Task: estimate the ML-r2SCANh result for orthorhombic K2CoSb (#63).
Answer: estimated energy band gap 1.34 eV

Task: estimate the ML-DFT (r2SCAN) result for Na4ScGaAs2S8 (P-1).
Answer: estimated energy band gap 2.19 eV

Task: estimate the ML-DFT (r2SCAN) result for orthorhombic Ba2EuMg2ZnAs3 (#62).
Answer: estimated energy band gap 0.00 eV

Task: estimate the ML-DFT (r2SCAN) result for trigonal ScMg2 (#164).
Answer: estimated energy band gap 0.00 eV

Q: What does ML-r2SCAN+rVV10 give for tetragonal ThSiTe (#139)?
A: The estimated energy band gap is 0.00 eV.

Q: What does ML-DFT (r2SCAN) give for rhombohedral La6WO12 (#148)?
A: The estimated energy band gap is 3.55 eV.

Task: estimate the ML-r2SCAN+U+rVV10 result for Sn2MnCl6 (C2/m).
Answer: estimated energy band gap 3.18 eV

Q: What does ML-DFT (r2SCAN) give for tetragonal Sr2Mg2ZrSi3O12 (#142)?
A: The estimated energy band gap is 4.97 eV.

Q: What does ML-r2SCAN+U give for monoclinic Rb2KPuF6 (#14)?
A: The estimated energy band gap is 2.25 eV.

Task: estimate the ML-DFT (r2SCAN) result for Li3RhAl4 (Im-3m).
Answer: estimated energy band gap 0.00 eV

Task: estimate the ML-DFT (r2SCAN) result for orthorhombic YGa2BO6 (#19).
Answer: estimated energy band gap 4.60 eV

Q: What does ML-DFT (r2SCAN) give for orthorhombic Hf8MgAl7Ga8 (#65)?
A: The estimated energy band gap is 0.00 eV.